formula & space group & case & theory & remark & result \\
\hline
monoclinic magnesium molybdate & C2/m & tantalum-for-molybdenum substitution ($\mathrm{Ta_{Mo}}$), under the most favorable growth conditions for the defect & ML-r2SCAN with HSE06 band edges & further charges may be stable & energy of defect formation with the Fermi level at the gap centre 1.8 eV \\
K3Na6Cr2SnO12 & P-1 & - & ML-r2SCAN+U & - & ΔE$_f$ -1.9 eV per atom \\
triclinic Ba$_5$Mn$_2$GeO$_7$F$_8$ & P$\bar{1}$ & interstitial fluorine ($\mathrm{F_{i}}$), under the most favorable growth conditions for the defect & ML-r2SCAN with HSE06 band edges & further charges may be stable & energy of defect formation with the Fermi level at the gap centre 1.2 eV \\
cubic Cu$_6$TaNbSe$_8$ & F$\bar{4}$3m & tellurium-for-selenium substitution ($\mathrm{Te_{Se}}$) & ML-DD-RSH-CAM & further charges may be stable & donor level (+1/0) above E$_v$ 0.1 eV \\
cubic Dy$_2$CdIn$_5$Si$_3$ & F$\bar{4}$3m & - & ML-r²SCAN & - & intrinsic resistivity at 300 K 38 μΩ-cm \\
BaSi2As4 & Fddd & - & ML-r2SCAN+rVV10 & - & predicted E$_g$ 0.7 eV \\
cubic InP(111)B deposited on monoclinic Te$_2$O$_5$(10$\bar{1}$) & - & - & ML-r2SCAN+rVV10 with HSE06 band edges & - & VBO (InP − Te$_2$O$_5$) 2.0 eV \\
monolayer α-In2Se3 (octahedral In down) on Zr(0001) & - & - & ML-r2SCAN+rVV10 with HSE06 band edges & this method failed a lab check & n-SBH 0.4 eV \\
Ir(111) bonded to rock salt-structured KCl(110) & - & - & ML-r2SCAN+rVV10 with HSE06 band edges & - & n-SBH 3.3 eV \\
Li2Sm2MoS8 & P4/mnc & - & ML-r2SCAN+rVV10 & - & direction-averaged coefficient of linear thermal expansion (CLTE) at room temperature 17 ×10⁻⁶ K⁻¹ \\
monoclinic La$_6$PtSe$_2$S$_3$ & C2/m & - & ML-r2SCAN+rVV10 & - & plasma frequency ω$_p$ 2.2 eV \\
Ta3GeC & Cmcm & (001) surface & ML-r²SCAN & - & H adsorption energy (r2SCAN) -1.1 eV \\
amorphous Al$_2$Sb$_{31}$Se$_{67}$ & - & - & ML-r2SCAN with HSE06's shift & a learned potential made the glass; this method failed a lab check & predicted optical band gap E$_g$ from the Tauc plot 1.1 eV \\
tetragonal Bi$_2$PI$_2$Br & I$\bar{4}$ & tellurium-for-iodine substitution ($\mathrm{Te_{I}}$) & an ML model of the study of a defect (r2SCAN, against HSE06's band edges) & further charges may be stable & energy of formation of the defect with the Fermi energy at the gap centre, in the growth limit that favours it 0.6 eV \\
Zn2NiTe3 & Cc & neutral Te vacancy, Te-rich & ML-r²SCAN & - & defect formation energy 2.6 eV \\
orthorhombic AgMnVO$_4$ & Pnma & - & ML-r²SCAN & - & bulk modulus B$_0$ 103 GPa \\